# ML estimates for possibly hypothetical materials (not simulated directly)

We ran ML-r²SCAN on a (110)-oriented Sr2MgSi2O7 surface in C2/c and found that its tensile surface stress τ averaged over in-plane directions is 0.46 N/m. When Nb12InGa3 in Pmmm is calculated with ML-r²SCAN, the Fermi-level density of states is 1.43 per eV per atom. When Ba2SrMn3Rh3 in P-3 is calculated with ML-r²SCAN, the SOC-corrected formation energy is -0.26 eV/atom. We ran ML-r²SCAN on copper zirconium oxide (Cu2Zr3O8) in C2/m and found that its constant-volume specific heat capacity at 298 K is 0.480 J/g·K.